ML-DFT-r2SCAN predicts that amorphous Y42Al31Si27 oxide (remark: a learned potential made the glass) has a per-atom formation energy of -3.38 eV atom⁻¹.
ML-r²SCAN+rVV10 predicts that amorphous Sn0.81Ga0.12In0.07O1.905 (remark: a learned potential made the glass) has a density ρ of 6.50 g/cm3.
ML-r²SCAN+rVV10 with HSE06 band edges predicts that cubic SiGe(110) with a tetragonal Ba2HfS4(110) overlayer has a valence-band offset (Ba2HfS4 minus SiGe) of -1.92 eV.
ML-HSE06 with spin–orbit coupling gives the ZnxCd1−xSe (x = 0.5625)/AlAs heterojunction on a (001) InP0.5625Sb0.4375 substrate (remark: this method failed a lab check) a valence-band offset (Zn0.5625Cd0.4375Se minus AlAs) of -0.50 eV.
ML-r²SCAN+rVV10 gives the (001) surface of AgCuHgSiO4 [P-1, #2] a surface energy of 0.58 J/m².
ML-DFT-r2SCAN predicts that the (10-1) surface of SrIrBr5 [P21] has an ionisation energy of 6.28 eV.
ML-r²SCAN+rVV10 gives Ru(0001) on NiGe(210) (MnP structure) (remark: this method failed a lab check) an ideal work of separation of 3.40 J/m².
ML-r²SCAN+rVV10 with HSE06 band edges gives a Zn(0001)/Sr-ended orthorhombic perovskite-type SrHfO3(010) stack an n-type Schottky barrier of 2.36 eV.
ML-DFT-r2SCAN gives ordered SnSe0.5S0.5 [P-4m2, #115] a G-modulus of 14.3 GPa.
ML-r²SCAN+rVV10 with HSE06 band edges gives stannite-type Ag2ZnSnS4(103) with a cubic TiN(100) overlayer (remark: this method failed a lab check) an n-type Schottky barrier of 0.31 eV.
ML-DFT-HSE06 gives Ge-site Sb (Sb_Ge) in CuGeIrS4 [Imma, #74] (remark: further charges may be stable) an acceptor level (0/-1) above E_v of 1.30 eV.
ML-r²SCAN+rVV10 predicts that the (010) surface of Na4SiSe4 [Pnma, #62] has a surface energy of 0.36 J/m².
ML-DFT-r2SCAN gives K4Tl2Te6CS [C2/m] (remark: without LO-TO splitting) a maximum zone-center phonon frequency (no LO-TO splitting) of 956 1/cm.
ML-r²SCAN+rVV10 gives the ThSe3 homobilayer (remark: this method failed a lab check) a W_sep of 0.277 J/m².
ML-DFT-r2SCAN predicts that Sc5Pt2In4 [Pbam, #55] has a ΔE_f of -0.86 eV atom⁻¹.
ML-DD-RSH-CAM predicts that O-site W (W_O) in Zn4B6O12S [I-43m, #217] (remark: further charges may be stable) has an acceptor level (0/-1) above E_v of 5.98 eV.